Surrogate-model predictions

formula  method  remark  work of separation [J/m²]
cubic ZnAl2O4(100) on a tetragonal BaZrN2(001) substrate  ML-estimated r2SCAN+rVV10  -  1.97
orthorhombic FeAl6(111) on a monoclinic MgV2O6(001) substrate  ML-estimated r2SCAN+rVV10  this method failed a lab check: work of separation  1.64